Surrogate-model predictions

Q: What does ML-HSE06 give for substitutional Cd on the Zr site and La occupying one Hf site on neighbouring sites in HfZrO4 (Pc) (an ordered alloy)?
A: The association energy for Cd_Zr(0) + La_Hf(+1) → Cd_Zr–La_Hf(+1) is 0.91 eV.

Task: estimate the estimated HSE06 result for a gallium atom occupying an oxygen site next to lithium on the strontium site in tetragonal SrTiO3.
Answer: pair binding energy for a Fermi level at the conduction band's bottom 0.59 eV